A: NbWC2 (Fm-3m) has an ML-estimated lattice constant a of 4.152 ångströms.